Machine-learning estimates, not calculations

Task: estimate the estimated HSE06 result for the nearest-neighbour configuration of the Be_In substitutional defect and Hf at a site normally held by In in cubic In2O3.
Answer: defect-pair binding energy for Be_In(0) + Hf_In(+1) → Be_In–Hf_In(+1) 0.2 eV

Task: estimate the surrogate r2SCAN result for migration of interstitial B in ZrO2 [P21/c] (monoclinic, charge -1).
Answer: migration energy 1.75 eV

Q: What does ML-estimated HSE06 give for one F atom in place of a host O atom immediately neighbouring As occupying one O site in rhombohedral LaAlO3 [R-3c]?
A: The neutral complex dissociation energy is 3.26 eV.

Task: estimate the ML-estimated HSE06 result for the Se_N-Sn_B pair in BN [F-43m].
Answer: stabilization energy of the pair in Se_N(-1) + Sn_B(-1) → Se_N–Sn_B(-2) 1.51 eV